Estimates for ideal, clean interfaces

Calculations on P-6m2 MoP(10-11) on I4/mcm KN3(100) with ML-estimated r²SCAN+rVV10 (remark: this method failed a lab check: work of separation) yield a work of separation of 0.98 J/m2.

Calculations on Fm-3m Cu(111) on Pm-3m CoGa(110) with ML-estimated r²SCAN+rVV10 yield a work of separation of 3.21 J/m2.